Calculated results with some random noise added

With approximate HSE06 hybrid DFT, we obtain for C on Si's site next to P on Si's site in β-Si3N4 (space group P63/m) an association energy (C_Si⁻¹ + P_Si⁺¹ -> (C_Si–P_Si)⁰, positive = bound) of 1.64 eV.
With approximate HSE06 hybrid DFT, we obtain for the Vac_O-Zr_Hf associate in baddeleyite-type hafnia an association energy (Zr_Hf⁰ + Vac_O⁺¹ -> (Zr_Hf–Vac_O)⁺¹, positive = bound) of -0.2 eV.
With approximate HSE06 hybrid DFT, we obtain for Ga on Zr's site next to Sc on Zr's site in monoclinic ZrO2 (space group P21/c) an association energy (EF = Ev + Eg/2, positive = bound) of -0.42 eV.
Calculations on the Si_B-Si_B associate in hexagonal boron nitride with approximate HSE06 hybrid DFT (remark: Si_B–Si_B(-2) has rearranged away from the named sites) yield an association energy (n-type limit, EF = Ec, positive = bound) of 0.04 eV.
With approximate HSE06 hybrid DFT, we obtain for Al on Si's site next to a vacancy of O in ZrSiO4 (space group I41/amd) an association energy (Al_Si⁻¹ + Vac_O⁻¹ -> (Al_Si–Vac_O)⁻², positive = bound) of -0.56 eV.
Calculations on the Oᵢ-Vac_Ge associate in diamond-cubic germanium (space group No. 227) with approximate HSE06 hybrid DFT yield an association energy (n-type limit, EF = Ec, positive = bound) of 1.34 eV.
With approximate HSE06 hybrid DFT, we obtain for the Hᵢ-Y_Zr associate in HfZrO₄ (HZO) (space group No. 7) (ordered mixed crystal) (remark: the host may rearrange around Y_Zr(+1)) an association energy (Fermi level at the host's own trapped hole's level, positive = bound) of 0.28 eV.
With approximate HSE06 hybrid DFT, we obtain for the Vac_Ca-Na_Ca associate in alpha-calcium fluoride (remark: the host may rearrange around Na_Ca–v_Ca(0); the host may rearrange around v_Ca(0)) an association energy (neutral defects, positive = bound) of 1.62 eV.
Calculations on the Zn_Ga-Sc_Ga associate in hexagonal gallium(III) nitride with approximate HSE06 hybrid DFT yield an association energy (Sc_Ga⁰ + Zn_Ga⁰ -> (Sc_Ga–Zn_Ga)⁰, positive = bound) of 0.27 eV.
With approximate HSE06 hybrid DFT, we obtain for the N_O-Li_Mg associate in rock-salt magnesia an association energy (Li_Mg⁰ + N_O⁺³ -> (Li_Mg–N_O)⁺³, positive = bound) of 3.19 eV.
With approximate HSE06 hybrid DFT, we obtain for the N_O-Ga_Zn associate in InGaZnO₄ (IGZO) (space group No. 10) (ordered mixed crystal) an association energy (Ga_Zn⁺¹ + N_O⁰ -> (Ga_Zn–N_O)⁺¹, positive = bound) of 0.41 eV.
Calculations on the Vac_Si-Al_Si associate in 4H-silicon carbide (space group No. 186) with approximate HSE06 hybrid DFT (remark: Al_Si–v_Si(-4) may not be converged; Al_Si–v_Si can rearrange into a lower defect; v_Si can rearrange into a lower defect) yield an association energy (Al_Si⁻¹ + Vac_Si⁻³ -> (Al_Si–Vac_Si)⁻⁴, positive = bound) of -1.13 eV.